1. Ti4NiTa [P1]: ML-r²SCAN estimated energy band gap 0.00 eV
2. glassy As–Sb–Se (31 at.% As, 12 at.% Sb and 57 at.% Se): ML-r2SCAN+D3 (remark: a learned potential made the glass) per-atom formation energy -0.06 eV/atom
3. Rh2Sn on BAs(001): ML-r²SCAN areal energy density of the interface 0.64 J m⁻²
4. interface of Zn0.8125Mg0.1875Se0.1875Te0.8125 with InAlSb (In fraction 0.25), (001) orientation, at the in-plane lattice constant of In0.25Al0.75As: ML-HSE06+SOC (remark: this method failed a lab check) VBO (Zn0.8125Mg0.1875Se0.1875Te0.8125 − In0.25Al0.75Sb) -0.89 eV
5. glassy Al-Zr-O-N (cation ratio Al:Zr = 94:6, N/(N+O) = 0.44): ML-r2SCAN with HSE06's shift (remark: a learned potential made the glass; this method failed a lab check) estimated Tauc bandgap Eg 4.14 eV
6. Rb4Zn7Sn6Sb10 [R3c], temperature: 300: ML-r²SCAN isotopically pure average lattice thermal conductivity at 300 K (r2SCAN, BTE) 0.55 W/m·K
7. Pb in Rh at 800 K: ML-r²SCAN grain boundary segregation free energy -0.86 eV
8. ordered Ge0.5Sn0.5BO3 [R-3], (10-14)-oriented surface, from the bulk band edges: ML-HSE ionisation energy 7.04 eV
9. KScCdSe3 [P1]: ML-r²SCAN isotopically pure average lattice thermal conductivity at 300 K (r2SCAN, BTE) 0.91 W/m·K
10. InSe [Iba2], (111)-oriented surface: ML-r2SCAN+rVV10 E_surf 0.50 J m⁻²
11. CaMg6Ga2 [Fmm2]: ML-r²SCAN bulk modulus B0 42.3 GPa
12. NaHF2(01-12)/MgF2(110): ML-r2SCAN+rVV10 with HSE06 band edges VBO (NaHF2 − MgF2) -0.16 eV
13. monolayer TiS3 on AuAl2(111): ML-r2SCAN+rVV10 unrelaxed interfacial cleavage energy 1.66 J m⁻²
14. InGaAs2/Be0.9Ti0.1O1.1 interface: ML-r2SCAN with hybrid band edges (remark: a learned potential made the glass; this method failed a lab check) CBO (Be0.9Ti0.1O1.1 − InGaAs2) 2.93 eV
15. bcc W, dilute limit of La doping: ML-r²SCAN heat of solution with respect to the pure elemental solute 4.82 eV
16. F in Mo at 400 K: ML-r²SCAN grain boundary segregation free energy -2.68 eV